ML-r²SCAN gives F4KNaO4V2 (P2/c) a Pugh ratio (K/G) of 1.95.
ML-r²SCAN gives SbTl (Fd-3m) a ħω_p (intraband, unscreened) of 5.64 eV.
ML-r2SCAN+rVV10 predicts that Na3AgO2(001) (Ibam) on an Ar(100) (Fm-3m) substrate has an interface dipole (ID) of 0.08 eV.
ML-r2SCAN+rVV10 gives F6GeHf (P2/c) a formation energy with SOC of -3.40 eV/atom.
ML-r2SCAN+SOC gives Mg3Ir2O5(OH)4 (P31m) a r2SCAN E_g w/ SOC of 0.82 eV.
ML-r2SCAN+rVV10 predicts that Ga2AsP(100) (P-4m2) [zincblende (110)] on a Na2Se(110) (Fm-3m) substrate, fit 2 has an interface dipole (ID) of 1.78 eV.
ML-r²SCAN gives CaSb2Sc6 (P4/mbm) a magnetic moment per atom of 0.388 μ_B/atom.
ML-r²SCAN gives Co4GaSb3 (Pm) a relative change in magnetic moment per unit volumetric strain, (dM/M)/(dV/V) of 5.22.
ML-r2SCAN+U+rVV10 gives CsMn2Tl2ZnBr9 (I-42m) a hole effective mass in the ab plane of 2.90 m_0.
ML-r²SCAN gives a neutral Y vacancy in Y6InCu2TePd (P21/m) (Y-rich) a ΔE_f without atomic relaxation of 2.20 eV.
ML-r2SCAN+rVV10 predicts that Cl2FOV (P2_1) has a F_vib(200 K) of 32.8 meV per atom.
ML-r²SCAN predicts that Pd5Sn3 (Cmmm) has a hydrostatic bulk modulus of 142 GPa.